ML-r²SCAN+U gives Ge2Cu5Ti2O9 [P31m, #157] a max. atomic moment of 0.4 Bohr magnetons.